ML estimates (not simulated directly).

ML-r2SCAN run on Y4ScZn2Ga3Ni in P21/m finished: magnetic energy difference ΔE = E_other − EFM (lowest-energy other order) = 1 meV per magnetic atom
ML-r2SCAN run on La2Mg9Sc10In11 in R3m finished: vibrational contribution to the free energy at 298 K = -29 meV per atom